# Output of a DFT surrogate (not first-principles results)

Task: estimate the ML-r2SCAN result for BaPd4Fe8 (space group I4/mmm).
Answer: shear modulus 36.6 GPa